Estimates, from a fitted model

Columns: ML-estimated static dielectric constant; ML-estimated bulk modulus B [gigapascals]; ML-estimated band gap [electronvolts]; ML-estimated enthalpy of formation [eV/atom]; ML-estimated melting temperature [K]
Ba2Yb0.98Sc0.02NbCe0.018O6.036: 35 138 3.9 -3.46 2500
MoNiO6Te: 13 66 3.0 -1.53 1100
Li0.027K0.003MnO2: 23 170 1.1 -1.83 1700
Bi3C6O27Sc3Y4: 21 114 3.8 -2.49 1500
Hf2N2O: 20 213 2.9 -2.47 2800
Fe3LiO8 (C2/m, #12): 19 84 0.9 -1.30 1100
C2GdO6Rb: 7.9 55 5.8 -2.37 1300
IrO4V: 20 241 0.9 -1.66 1600
ClISr: 9 30.7 5.9 -2.44 980
AuS4V: 11 27.6 1.1 -0.50 900
Ni4O9Ta2 (P-3c1, #165): 13 187 3.4 -2.11 2100
La2Eu2SiB2O11: 14 140 3.3 -3.43 1900
GeHfO5Sr (C2/c, #15): 16 107 5.1 -3.09 2000
O8STe3: 17 46.6 3.8 -1.20 860
BiISe2Sr: 35 31.0 1.0 -1.16 1100
BaGe3O9Si: 9 111 5.5 -2.46 1600
NiO6Pr2Ru: 19 163 0.55 -2.52 1900
O5SrTiZr: 47 131 3.4 -3.50 2000
PbSn0.1Ti0.9O3: 130 77 3.7 -2.45 1400
GeO0.25S0.75 (Pnma): 17 33.6 1.7 -0.55 840
O12SmSr3Ta3: 28 130 4.5 -3.39 2000
Rb2Li4Co2O5 (P42/mnm): 10 56 2.4 -1.71 1200
K2LaO5V: 12 52 3.8 -2.81 1500
O14P2S2Sr2Zn3: 9 59 5.9 -2.33 1300